crystal & space group & functional & result \\
\hline
triclinic C9H10O4 & P1, #1 & ML-DFT-r2SCAN & estimated energy band gap 3.74 eV \\
orthorhombic boron subphosphide & Pmna, #53 & ML-DFT-r2SCAN & lattice contribution to the thermal conductivity at 300 K (directional average, single isotope per element, r2SCAN + BTE) 163 W/m·K \\